Estimated by a model fitted to DFT

crystal & theory & remark & work of separation [J/m²] \\
\hline
monoclinic MoO2 (100) grown on MgCu2-type YPt2 (111) & ML-r2SCAN+rVV10 & - & 2.85 \\
monoclinic Cu6Sn5 (110) grown on tetragonal TiAl (101) & ML-r2SCAN+rVV10 & - & 2.7 \\
ε-GaSe (0001) grown on rhombohedral ScCl3 (0001) & ML-r2SCAN+rVV10 & - & 0.23 \\
chalcopyrite AgAlTe2 (110) grown on trigonal HfS2 (0001) & ML-r2SCAN+rVV10 & - & 0.17 \\
Pm-3m TmIn3(110) on Fd-3m C(100) & ML-r2SCAN+rVV10 & this method failed a lab check: work of separation & 3.58 \\
Pmmn RuB2(110) on Fm-3m YSe(100) & ML-r2SCAN+rVV10 & - & 1.98 \\
cubic PtAl (111) grown on rhombohedral CrGeTe3 (0001) & ML-r2SCAN+rVV10 & this method failed a lab check: work of separation & 1.39 \\
I4/mcm W2B(001) on Fm-3m NaBr(100) & ML-r2SCAN+rVV10 & this method failed a lab check: work of separation & 0.53 \\
NiAl (110)–ZnTiO3 (0001) interface & ML-r2SCAN+rVV10 & this method failed a lab check: a work of adhesion's change between two substrates & 1.21 \\
cubic Nb3Pt (110) grown on t-ZrO2 (001) & ML-r2SCAN+rVV10 & this method failed a lab check: work of separation & 2.87 \\
orthorhombic perovskite SrNbO3 (100) grown on rhombohedral perovskite LaCuO3 (10-14) & ML-r2SCAN+rVV10 & - & 5.91 \\
orthorhombic Nb3B4 (001) grown on MgCu2-type NdPt2 (110) & ML-r2SCAN+rVV10 & - & 3.81 \\